Rough figures, taken from calculations and perturbed at random

monoclinic hafnium(IV) oxide in P21/c, La–S defect pair (La_Hf–S_O) by approximate HSE (remark: a level of La_Hf–S_O may be missing) => pairing energy (positive if bound) for neutral defects 1.51 eV
carborundum in P63mc, V_C-mediated O_C diffusion, 4H, doubly positive by approximate r²SCAN => E_mig within the (0 0 1) plane 4.67 eV
theta-aluminum(III) oxide, Mg–vacancy defect pair (Mg_Al–V_Al) by approximate HSE (remark: Mg_Al–v_Al(+2) can rearrange into a lower defect; the host may rearrange around Mg_Al–v_Al(+2); the host may rearrange around Mg_Al–v_Al(+1); Mg_Al–v_Al can rearrange into a lower defect) => double donor level (2+/+) above Ev 0.25 eV
elemental silicon, Ga–C defect pair (Ga_Si–C_i) by approximate HSE => pairing energy (positive if bound) for Fermi level at the conduction band minimum 0.32 eV